Machine-learning estimates, not calculations

surrogate r2SCAN+rVV10 predicts that the SrSn(111)/Bi(0001) interface has an interfacial work of separation of 0.63 J m-2.